Output of a DFT surrogate for known or invented materials (not first-principles results).

1. ZnIn₇TePS₉ [P1, #1]: ML-r2SCAN splitting of the top two valence bands 0.019 eV
2. S₁₁H₆Cl₂FN [P1̄, #2]: ML-r2SCAN+rVV10 splitting of the top two valence bands 0.007 eV
3. Fe2ScSbS5 [P-1]: ML-r2SCAN+rVV10 splitting of the top two valence bands 0.145 eV
4. C₁₄H₁₃N₃O₄As [P3̄, #147]: ML-r2SCAN+rVV10 splitting of the top two valence bands 0.140 eV
5. SrLaGe₄N₇ [P6₃mc, #186]: ML-r2SCAN splitting of the top two valence bands 0.006 eV
6. HgPSeS₂ [P1̄, #2]: ML-r2SCAN+rVV10 splitting of the top two valence bands 0.317 eV
7. B16H14N4 [P-1]: ML-r2SCAN+rVV10 splitting of the top two valence bands 0.015 eV
8. K₂ThSnTe₄ [P2/m, #10]: ML-r2SCAN+rVV10 splitting of the top two valence bands 0.748 eV
9. K2HgZn2S4 [C2/m]: ML-r2SCAN splitting of the top two valence bands 0.495 eV
10. C₉H₇As₇ [Pc, #7]: ML-r2SCAN+rVV10 splitting of the top two valence bands 0.003 eV
11. BiRhCl₆ [C2, #5]: ML-r2SCAN+rVV10 splitting of the top two valence bands 0.231 eV
12. CsLiSmTaO₅ [P4/nmm, #129]: ML-r2SCAN splitting of the top two valence bands 0.032 eV